Machine-learning estimates, not calculations

compound & space group & system & method & remark & result \\
\hline
β-Ga2O3 & C2/m & Al_Ga-La_Ga pair & ML-estimated HSE06 & - & binding energy when E_F lies at mid-gap 0.06 eV \\
4H-SiC & P63mc & complex of an extra C atom between lattice sites and F occupying one C site at nearest-neighbour separation & ML-estimated HSE06 & - & binding energy (Fermi level at the valence band's top) -0.33 eV \\
bulk 2H-MoS2 & - & nearest-neighbour configuration of Ti at a site normally held by Mo and Nb occupying one Mo site & ML-HSE06 & - & neutral binding energy -0.05 eV \\
diamond cubic Si & Fd-3m & nearest-neighbor pair of antimony substituting for silicon and silver replacing a silicon atom & ML-predicted HSE06 & - & E_B (neutral) 1.12 eV \\
Sc2O3 & Ia-3 & interstitial F, q = -1, bixbyite & surrogate HSE06 & - & energy barrier for diffusion (excluding formation) 1.57 eV \\
Al2O3 & - & Br_i, q = +3, θ-phase & ML-estimated HSE06 & - & kinetic barrier to long-range diffusion 1.07 eV \\
In0.5Ga0.5As, with In and Ga in alternate (001) planes (the real alloy is mostly random) & - & Ni occupying one In site with interstitial H as its nearest neighbour & ML-HSE06 & - & binding energy (attraction positive) for Ni_In(-1) + H_i(+1) → Ni_In–H_i(0) 0.8 eV \\
α-quartz SiO2 & - & nearest-neighbor pair of a beryllium interstitial and substitutional phosphorus on the oxygen sublattice & estimated HSE06 & - & binding energy (positive if they attract) (P_O(+1) + Be_i(+2) → P_O–Be_i(+3)) -1.22 eV \\
monoclinic ZrO2 & - & complex of Sr at a Zr site and an extra, interstitial Fe atom & surrogate HSE06 & - & E_B (neutral) 4.64 eV \\
Hf0.5Zr0.5O2 in hafnia's polar orthorhombic form, with Hf and Zr in alternate (001) planes & - & Cu_Hf substitutional defect immediately neighbouring one Ge atom in place of a host Hf atom & ML-HSE06 & - & binding energy (positive if they attract) (Cu_Hf(-1) + Ge_Hf(0) → Cu_Hf–Ge_Hf(-1)) 0.61 eV \\
polar orthorhombic HfO2 & - & C on Hf's site next to Mn on Hf's site & ML-estimated HSE06 & shallow levels aren't counted & thermodynamic +1/0 level above the valence band 1.56 eV \\
rutile SnO2 & P42/mnm & nearest-neighbour pair of Ga occupying one O site and Sb occupying one Sn site & estimated HSE06 & - & binding energy (positive if they attract) (Ga_O(-1) + Sb_Sn(+1) → Ga_O–Sb_Sn(0)) 0.95 eV \\
zinc-blende ZnS & - & -2 state of Zr_Zn + V_Zn complex & ML-estimated r2SCAN & - & kinetic barrier to long-range diffusion 1.62 eV \\
fluorite CaF2 & - & In_Ca-O_F pair & ML-estimated HSE06 & - & binding energy (positive if they attract) (In_Ca(+1) + O_F(0) → In_Ca–O_F(+1)) 0.34 eV \\
cuprite Cu2O & - & F on O's site next to F on O's site & ML-HSE06 & - & binding energy for F_O(0) + F_O(0) → F_O–F_O(0) 0.51 eV \\
wurtzite AlN & - & Li_Al-N_i complex & ML-estimated HSE06 & - & energy released by the reaction Li_Al(-1) + N_i(+1) → Li_Al–N_i(0) 2.55 eV \\
zinc-blende GaP & F-43m & interstitial Ni as a nearest neighbour of an empty P lattice site & ML-estimated HSE06 & - & association energy for v_P(+1) + Ni_i(0) → v_P–Ni_i(+1) 1.02 eV \\
quartz-type GeO2 & - & Ag atom occupying a Ge site paired with a P_Ge substitution & ML-estimated HSE06 & - & binding energy associated with Ag_Ge(-3) + P_Ge(+1) → Ag_Ge–P_Ge(-2) 2.3 eV \\
hexagonal La2O3 & - & nearest-neighbor pair of a Li_La substitution and germanium in place of one lanthanum atom & ML-estimated HSE06 & - & binding energy (positive if they attract) (Ge_La(+1) + Li_La(+1) → Ge_La–Li_La(+2)) 0.58 eV \\
C & Fd-3m & C atom at an interstitial site beside Sb substituting for C & ML-predicted HSE06 & - & binding energy (positive if they attract) (Sb_C(+1) + C_i(-2) → Sb_C–C_i(-1)) 5.02 eV \\
rock-salt MgO & - & complex of boron at a magnesium site and substitutional germanium on the magnesium sublattice & ML-HSE06 & shallow levels aren't counted & position of the +1/-1 level above the VBM 5.42 eV \\
HfSiO4 & - & +3 state of Br on O moving with a neighbouring V_O, zircon-type & surrogate HSE06 & - & rate-limiting migration barrier 2.63 eV \\
bixbyite Y2O3 & - & single Be interstitial directly beside the V_Y defect & surrogate HSE06 & - & complex binding energy for total charge -3 0.99 eV \\
zinc-blende BAs & - & Mo on B's site next to W on B's site & ML-estimated HSE06 & shallow levels aren't counted & transition level above valence band (+3/+2) 0.25 eV \\